Surrogate-model predictions

Sn-terminated CaSnO3 (010)/Pd (001) interface | estimated r²SCAN+rVV10 (remark: this method failed a lab check: a work of adhesion's change between two substrates) | work of separation W_sep: 1.96 J/m^2
tetragonal HfH2 (112) grown on trigonal GaPO4 (0001) | estimated r²SCAN+rVV10 (remark: this method failed a lab check: work of separation) | work of separation W_sep: 2.9 J/m^2
cubic BaNbO3 (111) grown on cubic ScAl3 (110) | estimated r²SCAN+rVV10 | work of separation W_sep: 2.2 J/m^2
rhombohedral Ag3AsSe3 (11-20) grown on hexagonal WSe2 (0001) | estimated r²SCAN+rVV10 | work of separation W_sep: 0.3 J/m^2
C-terminated WC (0001)/Be (0001) interface | estimated r²SCAN+rVV10 (remark: this method has passed no lab check, and failed one on pairs that react) | work of separation W_sep: 6.05 J/m^2
monoclinic Co2Al9 (001) grown on tetragonal InGaAs2 (100) [zincblende (110)] | estimated r²SCAN+rVV10 (remark: this method failed a lab check: work of separation) | work of separation W_sep: 1.48 J/m^2
rhombohedral CuAlO2 (01-12) grown on tetragonal MgGeP2 (101) | estimated r²SCAN+rVV10 | work of separation W_sep: 1.08 J/m^2
cubic ZrO2 (110) grown on tetragonal NiSi3P4 (102) | estimated r²SCAN+rVV10 | work of separation W_sep: 1.79 J/m^2
cubic PbSe (110) grown on orthorhombic Sr2SnS4 (100) | estimated r²SCAN+rVV10 | work of separation W_sep: 0.65 J/m^2
cubic Rh (111) grown on hexagonal TaB2 (0001) | estimated r²SCAN+rVV10 | work of separation W_sep: 6.1 J/m^2
tetragonal TaAs (101) grown on tetragonal Hf3Si2 (111) | estimated r²SCAN+rVV10 | work of separation W_sep: 3.77 J/m^2
tetragonal Zr2Ni (110) grown on W (100) [Im-3m] | estimated r²SCAN+rVV10 | work of separation W_sep: 5.32 J/m^2